Estimated by a model fitted to DFT

Si2N2O (Cmc21), I_O-P_Si pair | ML-HSE06 | binding energy (positive if they attract) (Fermi level at the conduction band's bottom) 0.72 eV
tetragonal SrTiO3, Ga atom occupying a Ti site next to S substituting for O | ML-estimated HSE06 | E_B (neutral) 0.87 eV
monoclinic HfO2, Y-on-Hf substitution paired with a single O interstitial at nearest-neighbour distance | estimated HSE06 | binding energy associated with Y_Hf(-1) + O_i(0) → Y_Hf–O_i(-1) 0.34 eV
hexagonal La2O3 (P-3m1), Cu substituting for La next to a Fe interstitial | ML-estimated HSE06 | reaction energy gain for Cu_La(-2) + Fe_i(+1) → Cu_La–Fe_i(-1) 1.26 eV
wurtzite BeO, interstitial nitrogen beside a lithium atom occupying a beryllium site | ML-HSE06 | complex binding energy for total charge -1 0.38 eV
wurtzite GaN, complex of Hf replacing a Ga atom and O at a N site | ML-estimated HSE06 | binding energy (positive if they attract) (Hf_Ga(+1) + O_N(+1) + 2 e⁻ → Hf_Ga–O_N(0)) -0.25 eV
wurtzite AlN, one O atom in an interstitial position directly beside the C_i defect | ML-estimated HSE06 | binding energy (positive if they attract) (C_i(0) + O_i(0) → C_i–O_i(0)) 2.48 eV
Hf0.5Zr0.5O2 in hafnia's polar orthorhombic form, with Hf and Zr in alternate (001) planes, sodium substituting for hafnium paired with yttrium at a hafnium site | surrogate HSE06 | binding energy (positive if they attract) (Na_Hf(+1) + Y_Hf(0) → Na_Hf–Y_Hf(+1)) 0.65 eV
α-SnO (P4/nmm), Li on Sn's site next to Na on Sn's site | ML-HSE06 | E_B (neutral) 0.24 eV
4H-SiC (P63mc), In on C's site next to N on C's site | estimated HSE06 | binding energy with the Fermi level at the conduction band's bottom 0.82 eV
C (Fd-3m), Cl occupying one C site as a nearest neighbour of P at a site normally held by C | ML-estimated HSE06 | fixed-charge binding energy (q = +3) -2.09 eV
zinc-blende BAs, Zn on B's site next to a vacancy of B | estimated HSE06 | defect-pair binding energy for Zn_B(-1) + v_B(-1) → Zn_B–v_B(-2) 0.25 eV